Ca2Mg2Zn [#166] | ML-r2SCAN meta-GGA | cohesive energy: 1.93 eV/atom